These calculated values have been blurred a little, so none is exact.

The approximate HSE06 number for the charge-state transition level (-/2-) referenced to the VBM of a substitutional magnesium impurity at the boron site adjacent to a substitutional carbon impurity at the nitrogen site (Mg_B–C_N) in hexagonal boron nitride (remark: C_N–Mg_B(-1) has rearranged away from the named sites; C_N–Mg_B(-2) has rearranged away from the named sites) is 2.42 eV.
This section concerns C on O's site next to F on O's site in HfO2 (Pca21), whose charge-state transition level (2+/+) referenced to the VBM in approximate HSE06 is about 2.74 eV.
The charge-state transition level (+/-) referenced to the VBM that approximate HSE06 assigns to a hydrogen interstitial defect adjacent to a substitutional yttrium impurity at the lanthanum site (Hᵢ–Y_La) in hexagonal lanthanum oxide (P3̄m1) is about 3.73 eV.
For an oxygen vacancy adjacent to a substitutional tungsten impurity at the hafnium site (V_O–W_Hf) in m-hafnium oxide, approximate PBE0 gives the charge-state transition level (3+/2+) referenced to the VBM as 3.23 eV.
Approximate PBE0 predicts the charge-state transition level (5+/3+) referenced to the VBM for a substitutional nitrogen impurity at the oxygen site adjacent to a substitutional lithium impurity at the gallium site (N_O–Li_Ga) in β-gallium oxide (C2/m) (remark: Li_Ga–N_O(+5) has rearranged away from the named sites; the host may rearrange around Li_Ga–N_O(+5); Li_Ga–N_O(+5) may not be converged) to be about 0.9 eV.
When a vacancy of O next to interstitial H in monoclinic HfO2 (P21/c) (remark: the atom fills the vacancy) is treated with approximate r²SCAN, the charge-state transition level (3+/+) referenced to the VBM is about 1.66 eV.
The approximate r²SCAN prediction for the charge-state transition level (+/-) referenced to the VBM of Ga on Hf's site next to a vacancy of O in HfZrO4 (Pc, an ordered alloy) is 2.95 eV.
[approximate PBE0] The charge-state transition level (2+/+) referenced to the VBM for an oxygen interstitial adjacent to a substitutional hafnium impurity at the indium site (Oᵢ–Hf_In) in bixbyite indium oxide (Ia3̄) is 0.56 eV.
The approximate HSE06 data give the charge-state transition level (2+/+) referenced to the VBM for a substitutional lanthanum impurity at the zirconium site (La_Zr) in monoclinic zirconia (P2₁/c) (remark: the host may rearrange around La_Zr(+1); the host may rearrange around La_Zr(+2)) as -0.03 eV.
For a system consisting of a silicon vacancy adjacent to a substitutional hafnium impurity at the silicon site (V_Si–Hf_Si) in alpha-quartz silica (P3₂21) (remark: a lower state of Hf_Si–v_Si(+1) may be missing; Hf_Si–v_Si can rearrange into a lower defect), the approximate r²SCAN charge-state transition level (+/0) referenced to the VBM is about 0.28 eV.
With approximate PBE0, the charge-state transition level (2+/+) referenced to the VBM for La on Hf's site next to Y on Hf's site in HfZrO4 (Pc, an ordered alloy) (remark: the host may rearrange around La_Hf–Y_Hf(+2); the host may rearrange around La_Hf–Y_Hf(+1)) is about 0.97 eV.
Within the approximate HSE06 approximation, the charge-state transition level (0/-) referenced to the VBM for an oxygen vacancy adjacent to a substitutional gallium impurity at the aluminum site (V_O–Ga_Al) in alpha-alumina takes the value about 6.86 eV.
Note on a substitutional silicon impurity at the scandium site adjacent to a substitutional nitrogen impurity at the oxygen site (Si_Sc–N_O) in bixbyite scandium oxide: charge-state transition level (3+/2+) referenced to the VBM with approximate r²SCAN is about 1.27 eV.
Applied to a substitutional magnesium impurity at the aluminum site adjacent to a substitutional germanium impurity at the aluminum site (Mg_Al–Ge_Al) in sapphire (alumina) (remark: some electrons of Ge_Al–Mg_Al(-3) may be the host's own), approximate HSE06 gives the charge-state transition level (2-/3-) referenced to the VBM as 7.8 eV.
The approximate HSE06 prediction for the charge-state transition level (0/-) referenced to the VBM of a gallium vacancy adjacent to a substitutional indium impurity at the gallium site (V_Ga–In_Ga) in gallium arsenide (GaAs) (remark: In_Ga–v_Ga can rearrange into a lower defect) is 0.08 eV.
